Surrogate-model predictions

orthorhombic perovskite KNbO3(100) deposited on orthorhombic CaCl2(010)
functional: ML-predicted r2SCAN+rVV10
ideal work of separation (W_sep): 0.31 J/m^2

bcc Cs(110) deposited on β-Ta2N(10-10)
functional: ML-predicted r2SCAN+rVV10
ideal work of separation (W_sep): 0.88 J/m^2

tetragonal Ba2Nb5O9(001) deposited on hexagonal WS2(0001)
functional: ML-predicted r2SCAN+rVV10
remark: this method failed a lab check: work of separation
ideal work of separation (W_sep): 1.04 J/m^2

α-W(111) deposited on cubic AlAs(111)B
functional: ML-predicted r2SCAN+rVV10
remark: this method failed a lab check: work of separation
ideal work of separation (W_sep): 3.23 J/m^2